Q: What does ML-HSE06 give for ordered In0.8Al0.2As in C2?
A: The magnetic moment is 0.000 μB per atom.

Q: What does ML-r2SCANh give for K6W2O9 in Fm-3m?
A: The magnetic moment is 0.000 μB per atom.

Q: What does ML-r2SCAN+U give for RbFeSbMo5O17 in C2/c?
A: The magnetic moment is 0.068 μB per atom.

Q: What does ML-r2SCAN give for Hf8V7FeIr8 in Pmma?
A: The magnetic moment is 0.001 μB per atom.

Q: What does ML-r2SCAN give for Mg2HfSnN4 in I-4?
A: The magnetic moment is 0.000 μB per atom.

Q: What does ML-r2SCAN+rVV10 give for YPtAuPd in F-43m?
A: The magnetic moment is 0.000 μB per atom.

Q: What does ML-r2SCAN give for InLaTe3 in Cmcm?
A: The magnetic moment is 0.000 μB per atom.

Task: estimate the ML-r2SCAN result for ordered Si0.5Sn0.5Sc in Pnma.
Answer: magnetic moment 0.001 μB per atom